Machine-learning estimates, not calculations

ML-estimated HSE predicts that Hf substituting for Si neighboring vanadium substituting for Si in 4H-SiC has an E_bind (neutral defects, positive if bound) of 0.25 eV.
surrogate HSE06 predicts that P on O's site next to interstitial K in ferroelectric orthorhombic HfO2 (remark: shallow levels aren't counted) has a +2/0 thermodynamic level (from VBM) of 2.47 eV.
surrogate HSE06 predicts that one C atom in place of a host B atom adjacent to La on the B sublattice in zinc-blende BN (remark: shallow levels aren't counted) has a +1/-1 charge-state transition energy above the VBM of 4.8 eV.
surrogate HSE06 predicts that As on Ca's site next to W on Ca's site in fluorite CaF2 (remark: shallow levels aren't counted) has a transition level above valence band (+3/+1) of 4.66 eV.
ML-estimated HSE06 predicts that the nearest-neighbour configuration of As on the O sublattice and a vacant Zn site in wurtzite ZnO in P63mc has a binding energy (positive if they attract) (Fermi level at the conduction band's bottom) of 0.62 eV.
estimated HSE06 gives the S_O substitutional defect as a nearest neighbour of the Hf-on-Si substitution in α-quartz SiO2 (remark: shallow levels aren't counted) a E_C − ε(0/-2) of 0.52 eV.
ML-predicted HSE06 predicts that the I_C-O_C complex in diamond has a binding energy (positive if they attract) (I_C(0) + O_C(0) → I_C–O_C(0)) of 5.88 eV.
ML-estimated HSE06 predicts that the Al_Ga-Fe_Zn pair in crystalline InGaZnO4, with Ga and Zn ordered in rows has an equilibrium binding energy at the conduction band's bottom of 0.04 eV.
surrogate HSE06 predicts that interstitial Cl next to interstitial F in hafnon, HfSiO4 has a binding energy (positive if they attract) (Cl_i(+1) + F_i(+1) → Cl_i–F_i(+2)) of 0.89 eV.
ML-estimated HSE06 gives As occupying one Al site and Mg at a site normally held by Al on neighbouring sites in wurtzite AlN a binding energy, neutral complex from neutral partners of 3.11 eV.
surrogate HSE06 predicts that a nearest-neighbor pair of palladium replacing a silicon atom and a Bi_Si substitution in Si-I has a binding energy with pair and constituents neutral of 0.82 eV.
surrogate r2SCAN gives migration of interstitial platinum in GeO2 in P42/mnm (rutile, charge 0) a migration enthalpy of 0.78 eV.
ML-predicted HSE06 predicts that the W_Hf-V_Hf complex in HfZrO4 in Pc (an ordered alloy) (remark: shallow levels aren't counted) has a -2/-3 charge-state transition energy above the VBM of 3.89 eV.
ML-predicted HSE06 gives the vanadium interstitial adjacent to the manganese interstitial in GaN a binding energy (positive if they attract) (between neutral defects) of 1.22 eV.
ML-HSE06 gives In at a site normally held by Zr and Y on the Zr sublattice on neighbouring sites in monoclinic ZrO2 in P21/c a complex binding energy with E_F at the host's own trapped hole's level of 0.78 eV.
ML-HSE06 gives the 0 state of the Co interstitial in Y2O3 in Ia-3 (bixbyite) a diffusion barrier of 0.81 eV.
estimated HSE06 gives N on O's site next to interstitial Cl in bixbyite Sc2O3 (remark: shallow levels aren't counted) a +5/+4 charge-state transition energy above the VBM of 0.57 eV.
estimated HSE06 predicts that a W atom occupying a Ga site beside substitutional I on the As sublattice in zinc-blende GaAs in F-43m (remark: shallow levels aren't counted) has a E(+2/+1) − E_VBM of 0.57 eV.
estimated HSE06 predicts that one H atom in an interstitial position and the Ni-on-Zr substitution side by side in zircon, ZrSiO4 has an association energy for Ni_Zr(0) + H_i(+1) → Ni_Zr–H_i(+1) of 0.62 eV.
estimated HSE06 predicts that an In vacancy beside C at an O site in bixbyite In2O3 has a binding energy with pair and constituents neutral of 6.47 eV.
estimated HSE06 predicts that Se interstitial [0] in Ge (diamond-cubic) has a rate-limiting migration barrier of 1.27 eV.
estimated r2SCAN predicts that Te_O + V_O complex in the +2 charge state in Al2O3 in R-3c (corundum) has a long-range migration barrier of 3.92 eV.
estimated r2SCAN predicts that diffusing La interstitials, q = +3 in bulk 2H-WSe2 has a rate-limiting migration barrier of 1.61 eV.
estimated HSE06 gives substitutional Ga on the Si site as a nearest neighbour of the Na interstitial in SiGe, ordered as zinc blende (the real alloy is random) a complex binding energy with E_F at the valence band's top of 0.44 eV.
surrogate HSE06 gives the nearest-neighbour pair of Zr occupying one Si site and C on the N sublattice in β-Si3N4 (remark: shallow levels aren't counted) a ε(-1/-2) − E_V of 5.24 eV.
ML-estimated HSE06 gives vacancy-mediated Nb_Ga (V_Ga partner) in the -1 charge state in β-Ga2O3 an energy barrier for diffusion (excluding formation) of 2.73 eV.
estimated r2SCAN gives the H interstitial carrying total charge -1 in ZnTe in F-43m (zinc-blende) a migration enthalpy of 0.81 eV.
surrogate HSE06 predicts that Fe at a site normally held by Ti with Mg at a site normally held by Ti as its nearest neighbour in anatase TiO2 (remark: shallow levels aren't counted) has a transition level above valence band (-2/-3) of 1.68 eV.
surrogate r2SCAN gives the Br_As–V_As complex carrying total charge -1 in AlAs in F-43m (zinc-blende) a hopping barrier for long-range diffusion of 2.86 eV.
ML-estimated HSE06 predicts that lutetium replacing a molybdenum atom next to sulfur at a molybdenum site in 2H-MoS2 in P63/mmc (remark: shallow levels aren't counted) has a transition level above valence band (0/-1) of 0.1 eV.
ML-estimated r2SCAN predicts that the Bi interstitial in charge state +1 in GaSb (zinc-blende) has an energy barrier for diffusion (excluding formation) of 1 eV.
ML-predicted HSE06 gives a nearest-neighbor pair of a Ti atom occupying a La site and Sr in place of one La atom in A-type La2O3 a pair binding energy for a Fermi level at mid-gap of 0.31 eV.